All values below are estimates from a machine-learned model of what the named method would give, not calculations or measurements. Some random noise has been added.

Q: What is the ML-hybrid DFT (HSE06) total complex binding energy (summed formation energies of the neutral constituents minus that of the neutral cluster) for the In2SV cluster in germanium? A: about 4.1 eV.
According to ML-hybrid DFT (HSE06), the complex binding energy for neutral pair from neutral constituents (positive = bound) for the Be_Si-Cu_Ge associate in zinc-blende Si0.5Ge0.5 (an ordered alloy) equals 0.72 eV.
With the ML-DFT (r2SCAN) functional, the relaxed separation energy per unit area for a film of In(101) on sinoite-type Si₂N₂O(010) with titanium at 1 monolayer coverage at the interface (remark: not checked against measurements) works out to 2.21 J/m^2.
Within ML-DFT (r2SCAN), the segregation energy for iron at an interstitial site at the interface of SiGe(110) with an overlayer of Cd (remark: an idealized interface) comes to -1.1 eV.
